Estimates from a network trained on simulations for possibly hypothetical materials.

Sb₁₂O₂₃ (Cm, No. 8) was studied in ML-DD-r2SCANH with spin-orbit coupling, where its estimated band gap equals 4.1 eV.
Within ML-HSE06, CaZr(BO3)2 (R-3) is found to have an estimated band gap of 6.4 eV.
C₁₃H₁₂N₄O (P2₁, No. 4) was studied in ML-DD-r2SCANH with spin-orbit coupling, where its estimated band gap equals 5.0 eV.
C7H13Cl2N3O2 (P21) was studied in ML-HSE06+D3, where its estimated band gap equals 5.3 eV.
RbMg₆(BF₄)F₁₂ (P2₁/m, No. 11) was studied in ML-HSE06, where its estimated band gap equals 9.0 eV.
Within ML-HSE06, Sr₁₅Ga₂H₂₄Br₁₀ (R3̄m, No. 166) is found to have an estimated band gap of 3.0 eV.
Y2Cu (Pnma) was studied in ML-HSE06, where its estimated band gap equals 0.0 eV.
Ba2LuAu3O6 (P4/mmm) was studied in ML-HSE06, where its estimated band gap equals 2.3 eV.
Within ML-DD-r2SCANH with spin-orbit coupling, CaY₂O₄ (P4/nmm, No. 129) is found to have an estimated band gap of 5.7 eV.
Within ML-HSE06, Ag₃CuHf₂O₆ (P6₃, No. 173) is found to have an estimated band gap of 2.4 eV.
Sr₂₄Sn₇AuO₃₂ (C2/m, No. 12) was studied in ML-PBE0, where its estimated band gap equals 1.7 eV.
BaCaZnS3 (Cmcm) was studied in ML-HSE06, where its estimated band gap equals 3.2 eV.
RbTl2NbO4 (Pc) was studied in ML-HSE06, where its estimated band gap equals 3.8 eV.
Within ML-HSE06, K₁₆LuMn₃O₁₅ (P4₂/m, No. 84) is found to have an estimated band gap of 2.1 eV.
Na₆Ho₂HgI₂Cl₁₂ (C2/c, No. 15) was studied in ML-HSE06 (remark: 4f levels left out), where its estimated band gap equals 3.4 eV.
Na₃Ta₂MoO₉ (C2/m, No. 12) was studied in ML-HSE06, where its estimated band gap equals 0.8 eV.
Within ML-HSE06, Y36TaW5O72 (P-1) is found to have an estimated band gap of 0.1 eV.
Within ML-HSE06+D3, TlRe₈Te₈Se₈Cl₃₁ (P1, No. 1) is found to have an estimated band gap of 2.2 eV.
Ge3BN5 (P-1) was studied in ML-HSE06, where its estimated band gap equals 3.6 eV.
Be31NiO32 (Fmm2) was studied in ML-HSE06, where its estimated band gap equals 4.4 eV.
C₄H₁₀SeSn (P2₁/c, No. 14) was studied in ML-HSE06, where its estimated band gap equals 4.2 eV.
GeSiS₄ (I4̄, No. 82) was studied in ML-DD-RSH-CAM with spin-orbit coupling, where its estimated band gap equals 4.2 eV.
Ba₃Ni₂O₇ (I4/mmm, No. 139) was studied in ML-HSE06, where its estimated band gap equals 0.0 eV.
Within ML-HSE06, Lu4Te3W8O21 (Immm) is found to have an estimated band gap of 1.0 eV.
Within ML-HSE06, Y₃Sc₉Ga₂S₁₀ (C2/m, No. 12) is found to have an estimated band gap of 0.0 eV.
C₁₂H₉Cl₃N₂Sn (P1̄, No. 2) was studied in ML-HSE06, where its estimated band gap equals 2.6 eV.
LiGa₃AgB₃S₆ (R3m, No. 160) was studied in ML-HSE06, where its estimated band gap equals 1.9 eV.
SrMn₂P₄ (I4/mmm, No. 139) was studied in ML-HSE06, where its estimated band gap equals 0.0 eV.
K₃Na₅Ba₄O₈ (P3̄m1, No. 164) was studied in ML-HSE06+D3, where its estimated band gap equals 3.8 eV.
Within ML-G0W0 with spin-orbit coupling, Cd₂Nb₂O₇ (P2₁, No. 4) is found to have an estimated band gap of 4.2 eV.
Within ML-HSE06, Mg₂ZnIn₆Te₃S₉ (P2₁, No. 4) is found to have an estimated band gap of 2.3 eV.
Li₂La₃Al₃Tl₂S₈ (P1̄, No. 2) was studied in ML-HSE06, where its estimated band gap equals 1.5 eV.